Surrogate-model predictions

crystal	functional	remark	ideal work of separation [J m-2]
hexagonal InN(11-20) with a trigonal CaMg2As2(10-11) overlayer	ML-estimated r²SCAN+rVV10	-	1.45
cubic GaSb(110) with a chalcopyrite ZnSnSb2(110) overlayer	ML-estimated r²SCAN+rVV10	-	1.35
orthorhombic SrCaSn(100) with a tetragonal FePt(101) overlayer	ML-estimated r²SCAN+rVV10	this method failed a lab check: work of separation	1.33
zircon-type TaBO4(110) with an AlB2-type YSi2(10-11) overlayer	ML-estimated r²SCAN+rVV10	this method failed a lab check: work of separation	0.84
tetragonal LaCuOSe(100) with a cubic CdSe(110) overlayer	ML-estimated r²SCAN+rVV10	-	0.56
fcc Co(110) with an α-Pt2Si(101) overlayer	ML-estimated r²SCAN+rVV10	-	3.75
tetragonal ZnGa2Se4(100) with a D03 LaMg3(110) overlayer	ML-estimated r²SCAN+rVV10	this method failed a lab check: work of separation	1.37
tetragonal Cr5B3(101) with a hexagonal C(0001) overlayer	ML-estimated r²SCAN+rVV10	-	0.69
P-62m Pd2Ge(10-10) on P-3m1 SrMg2Bi2(10-11)	ML-estimated r²SCAN+rVV10	this method failed a lab check: work of separation	1.42
Cmcm TaB(010) on Pnma Co2Si(100)	ML-estimated r²SCAN+rVV10	-	6.47
tetragonal CuGaS2(110) with a CsCl-type NdCd(100) overlayer	ML-estimated r²SCAN+rVV10	this method failed a lab check: work of separation	2.2
Co(0001)/CuAl2-type Ni2B(112) interface	ML-estimated r²SCAN+rVV10	this method has passed no lab check, and failed one on pairs that react	4.08